Estimated by a model fitted to DFT

| Formula | Case | Theory | Result |
|---|---|---|---|
| bixbyite In2O3 | Mg_In-S_O pair | ML-predicted HSE06 | binding energy of the complex formed via Mg_In(-1) + S_O(+2) → Mg_In–S_O(+1) 1.42 eV |
| anatase (TiO2) | 1NN complex of substitutional La on the Ti site with the Sc_Ti substitutional defect | ML-estimated HSE06 | binding energy associated with La_Ti(-1) + Sc_Ti(-1) → La_Ti–Sc_Ti(-2) -0.12 eV |
| bulk hexagonal BN | N substituting for B next to a Cr_i interstitial | estimated HSE06 | binding energy (attraction positive) for N_B(0) + Cr_i(-1) → N_B–Cr_i(-1) 3.63 eV |
| diamond-cubic Ge | first-neighbour pair formed by one Fe atom in an interstitial position and Al occupying one Ge site | estimated HSE06 | binding energy evaluated at mid-gap 0.55 eV |